Estimated by a model fitted to DFT

ML-HSE06 gives Ga occupying one N site and Zr on the Al sublattice side by side in wurtzite AlN (P63mc) a binding energy (positive if they attract) (Fermi level at the valence band's top) of -1.32 eV. surrogate HSE06 predicts that a complex of Cl in place of one O atom and I at an O site in baddeleyite (ZrO2) has a fixed-charge binding energy for Cl_O(+1) + I_O(+1) → Cl_O–I_O(+2) of 0.3 eV.